Estimates for ideal, clean interfaces

monoclinic Nb2Se3 (10-1)/cubic Ni (110) interface by ML-estimated r2SCAN+rVV10 → work of separation 1.94 J m-2
P4/mmm FePt(001) on P-3m1 HfSe2(0001) by ML-estimated r2SCAN+rVV10 (remark: this method failed a lab check: work of separation) → work of separation 1.13 J m-2
cubic Mo (100)/cubic FeCo (110) interface by ML-estimated r2SCAN+rVV10 → work of separation 4.62 J m-2
hexagonal NaO (10-10)/orthorhombic Zn2SnO4 (010) [spinel (110)] interface by ML-estimated r2SCAN+rVV10 → work of separation 1.8 J m-2
P6/mmm HfB2(10-11) on P4/mbm Ta3B2(110) by ML-estimated r2SCAN+rVV10 → work of separation 5.1 J m-2
cubic La (111)/hexagonal Ti5Si3 (0001) interface by ML-estimated r2SCAN+rVV10 → work of separation 2.62 J m-2
I4/mmm TiAl3(001) on Amm2 SrNb6O16(010) by ML-estimated r2SCAN+rVV10 (remark: this method failed a lab check: work of separation) → work of separation 2.28 J m-2
Fm-3m Rb2Se(110) on P-4m2 CdZnTe2(100) [zincblende (110)] by ML-estimated r2SCAN+rVV10 → work of separation 0.51 J m-2
P63/mmc La(0001) on Pmmn TaNi3(100) by ML-estimated r2SCAN+rVV10 → work of separation 3.18 J m-2
Rh(001) on S-ended Ti2SC(0001) (211 MAX structure) by ML-estimated r2SCAN+rVV10 (remark: this method has passed no lab check, and failed one on pairs that react) → work of separation 2.79 J m-2
hexagonal Os (10-11)/hexagonal CuS (0001) interface by ML-estimated r2SCAN+rVV10 → work of separation 2.93 J m-2
interface between V (110) and Mo2C (110) by ML-estimated r2SCAN+rVV10 (remark: this method has passed no lab check, and failed one on pairs that react) → work of separation 5.04 J m-2
orthorhombic Al2TiO5 (011)/rhombohedral RbDyS2 (0001) interface by ML-estimated r2SCAN+rVV10 → work of separation 0.25 J m-2
Fm-3m Ca(100) on P63/mmc PtSn(10-10) by ML-estimated r2SCAN+rVV10 → work of separation 2.01 J m-2
rhombohedral MoB2 (01-12)/hexagonal Tm (0001) interface by ML-estimated r2SCAN+rVV10 → work of separation 3.81 J m-2
Cmcm Y3Ge4(001) on Pnma LaRhO3(100) by ML-estimated r2SCAN+rVV10 (remark: this method failed a lab check: work of separation) → work of separation 3.23 J m-2
I4/mmm Mn3Ga(001) on Pm-3m TmTl(111) by ML-estimated r2SCAN+rVV10 → work of separation 2.33 J m-2
cubic Au (100)/cubic Pt (111) interface by ML-estimated r2SCAN+rVV10 → work of separation 3.09 J m-2
P63/mmc SrAgP(10-14) on Fm-3m PbSe(100) by ML-estimated r2SCAN+rVV10 → work of separation 1.02 J m-2
cubic Mo (110)/monoclinic ScNbO4 (11-1) interface by ML-estimated r2SCAN+rVV10 (remark: this method failed a lab check: work of separation) → work of separation 1.93 J m-2
I4/mcm Zr2Si(101) on P3121 BeF2(10-10) by ML-estimated r2SCAN+rVV10 (remark: this method failed a lab check: work of separation) → work of separation 0.89 J m-2
F-43m AlP(110) on Ibam SiS2(100) by ML-estimated r2SCAN+rVV10 → work of separation 0.17 J m-2
hexagonal Ru2B3 (10-10)/tetragonal CdSnAs2 (100) interface by ML-estimated r2SCAN+rVV10 (remark: this method failed a lab check: work of separation) → work of separation 1.79 J m-2
P-31m CaSb2O6(10-11) on P42/mnm MgF2(101) by ML-estimated r2SCAN+rVV10 → work of separation 0.95 J m-2
hexagonal SrPd5 (0001)/orthorhombic Si2N2O (110) interface by ML-estimated r2SCAN+rVV10 (remark: this method failed a lab check: work of separation) → work of separation 2.1 J m-2
P-31m Ta2N(10-10) on P2/c InNbO4(010) by ML-estimated r2SCAN+rVV10 (remark: this method failed a lab check: work of separation) → work of separation 3.18 J m-2
cubic Cr3Si (111)/trigonal Ta2N (0001) interface by ML-estimated r2SCAN+rVV10 → work of separation 6.04 J m-2
cubic MgCu2 (100)/trigonal ZrTe2 (0001) interface by ML-estimated r2SCAN+rVV10 → work of separation 1.07 J m-2
tetragonal MgTa2O6 (100)/cubic BaS (100) interface by ML-estimated r2SCAN+rVV10 → work of separation 0.88 J m-2
interface between Ni (001) and MoB2 (01−12) by ML-estimated r2SCAN+rVV10 (remark: this method has passed no lab check, and failed one on pairs that react) → work of separation 4.28 J m-2
Pm-3m ScPt3(100) on P42/n Hf3Ge(100) by ML-estimated r2SCAN+rVV10 → work of separation 5 J m-2
Pm-3m ScAl3(100) on R-3 La4Ti3O12(0001) by ML-estimated r2SCAN+rVV10 (remark: this method failed a lab check: work of separation) → work of separation 1.2 J m-2